Q: What does ML-r²SCAN+rVV10 give for Zn3O2Te [P1]?
A: The crystal density is 5.96 g/cm^3.